Machine-learning estimates, not calculations

With surrogate r2SCAN+rVV10, we obtain for P4/mmm MnAl(001) on Pm-3m TiTc(100) a work of separation of 5 J/m². With surrogate r2SCAN+rVV10, we obtain for Im-3m molybdenum(110) on top of P42/mnm tin dioxide (110) (remark: this method failed a lab check: work of separation) a work of separation of 2.6 J/m². With surrogate r2SCAN+rVV10, we obtain for RuAl(110) on BaO-ended BaTiO3(001) (cubic perovskite structure) (remark: this method failed a lab check: a work of adhesion's change between two substrates) a work of separation of 0.8 J/m². Calculations on P213 FeSi(100) on Fm-3m LiI(100) with surrogate r2SCAN+rVV10 yield a work of separation of 0.9 J/m². Calculations on Pm-3m PdCu3(100) on Fm-3m Co2MnSn(111) with surrogate r2SCAN+rVV10 yield a work of separation of 3.6 J/m². Calculations on Pnma germanium monosulfide (100) on top of F-43m gallium antimonide (111)A with surrogate r2SCAN+rVV10 yield a work of separation of 0.4 J/m². With surrogate r2SCAN+rVV10, we obtain for Fm-3m scandium monosulfide (100) on top of Pnma tin sesquisulfide (001) (remark: this method failed a lab check: work of separation) a work of separation of 0.8 J/m². With surrogate r2SCAN+rVV10, we obtain for P4mm lead titanate (210) on top of R-3m KSmS2(10-14) a work of separation of 1.3 J/m².